Estimates for ideal, clean interfaces

- ScSe(100)/CoSi$_{2}$(110) junction: ML-estimated r2SCAN+rVV10 work of separation 2.09 J m⁻²
- P6/mmm MgB2(10-10) on Immm Nb3B4(001): ML-estimated r2SCAN+rVV10 work of separation 5.12 J m⁻²
- Zr$_{5}$Te$_{4}$(110)/RbDyO$_{2}$(0001) junction: ML-estimated r2SCAN+rVV10 (remark: this method failed a lab check: work of separation) work of separation 0.23 J m⁻²
- ZrOS(110)/ZnGeAs$_{2}$(110) junction: ML-estimated r2SCAN+rVV10 work of separation 1.14 J m⁻²
- hexagonal MoTe$_{2}$(0001)/Ag$_{2}$BaGeS$_{4}$(100) junction: ML-estimated r2SCAN+rVV10 work of separation 0.26 J m⁻²
- Fm-3m Ni(100) on P-6m2 ZrTe(11-20): ML-estimated r2SCAN+rVV10 work of separation 2.88 J m⁻²
- CuSe$_{2}$(101)/PtSn$_{2}$(110) junction: ML-estimated r2SCAN+rVV10 work of separation 0.75 J m⁻²
- Ga$_{2}$AsP(100) [zincblende (110)]/K$_{2}$Te(110) junction: ML-estimated r2SCAN+rVV10 work of separation 0.61 J m⁻²
- HfRu(110)/TaB(111) junction: ML-estimated r2SCAN+rVV10 work of separation 4.88 J m⁻²
- fcc Co(100)/CoGa$_{3}$(001) junction: ML-estimated r2SCAN+rVV10 work of separation 3.37 J m⁻²
- TbHg(110)/La$_{2}$Zr$_{2}$O$_{7}$(110) junction: ML-estimated r2SCAN+rVV10 (remark: this method failed a lab check: work of separation) work of separation 1.22 J m⁻²
- NiCl$_{2}$(0001)/MgO(100) junction: ML-estimated r2SCAN+rVV10 work of separation 0.41 J m⁻²